Machine-learning estimates, not calculations

Calculations on beryllium at a germanium site paired with sulfur replacing an oxygen atom in quartz-type GeO2 with ML-predicted HSE06 yield a binding energy (positive if they attract) (Be_Ge(-1) + S_O(0) → Be_Ge–S_O(-1)) of 1.78 eV.
Calculations on K occupying one Zr site with one B atom in place of a host Si atom as its nearest neighbour in ZrSiO4 (I41/amd) with ML-estimated HSE06 (remark: shallow levels aren't counted) yield a thermodynamic charge transition level (+1/0) from the valence band of 0.53 eV.
With ML-predicted HSE, we obtain for an interstitial vanadium atom complexed with an interstitial Li atom in diamond cubic Si (Fd-3m) (remark: shallow levels aren't counted) an ε(2+/+) − Ev of 0.53 eV.
With ML-predicted HSE06, we obtain for the Cr_i defect and the O vacancy side by side in periclase (MgO) a binding energy of the pair in charge state +5 of -2.03 eV.
Calculations on a nearest-neighbor pair of W in place of one In atom and Li replacing an In atom in bixbyite In2O3 with surrogate HSE06 (remark: shallow levels aren't counted) yield a +2/+1 charge-state transition energy above the VBM of 0.36 eV.
With ML-estimated HSE06, we obtain for Sb at a Sn site paired with interstitial N in rutile SnO2 (remark: shallow levels aren't counted) a charge transition level (+3/+2) below the conduction band minimum of 1.98 eV.
Calculations on K on the Ga sublattice with Y substituting for Ga as its nearest neighbour in wurtzite GaN with ML-HSE06 yield a binding energy associated with K_Ga(-1) + Y_Ga(0) → K_Ga–Y_Ga(-1) of 0.13 eV.
Calculations on a nearest-neighbor pair of a Be atom occupying a Si site and substitutional Be on the Si sublattice in alpha-quartz SiO2 (P3221) with estimated HSE06 yield a binding energy (positive if they attract) (Fermi level at the conduction band's bottom) of -2.77 eV.
With estimated HSE06, we obtain for Li in place of one Al atom next to interstitial Ni in alpha-Al2O3 (R-3c) (remark: shallow levels aren't counted) a ε(-1/-2) − E_V of 5.46 eV.
Calculations on a single As atom replacing O in the first coordination shell of substitutional Hf on the Zr site in monoclinic ZrO2 with estimated HSE06 yield a binding energy evaluated at mid-gap of 0.02 eV.
Calculations on Nb substituting for W next to a Cu atom at an interstitial site in 2H-WS2 (P63/mmc) with estimated HSE06 yield a binding energy of the 0 complex of 0.64 eV.
Calculations on arsenic at a zirconium site next to the zirconium vacancy in Hf0.5Zr0.5O2 in hafnia's polar orthorhombic form, with Hf and Zr in alternate (001) planes with ML-estimated HSE06 (remark: shallow levels aren't counted) yield a ε(0/-1) above the valence band maximum of 1.67 eV.
With ML-estimated HSE06, we obtain for the 1NN complex of Zn at a site normally held by La with F on the O sublattice in hexagonal La2O3 a fixed-charge binding energy for F_O(+1) + Zn_La(-1) → F_O–Zn_La(0) of 0.48 eV.
Calculations on an extra, interstitial Li atom beside an Ag_C substitution in 4H-SiC with surrogate HSE06 yield a binding energy (attraction positive) for Ag_C(+1) + Li_i(+1) → Ag_C–Li_i(+2) of 0.5 eV.
Calculations on Ba_B bound to a nearest-neighbour B vacancy carrying total charge -4 in zinc-blende BAs with ML-predicted HSE06 yield a migration barrier of 4.08 eV.
Calculations on Co atom at an interstitial site in the +2 charge state in TiO2 (I41/amd) (anatase) with ML-HSE06 yield a migration energy of 0.82 eV.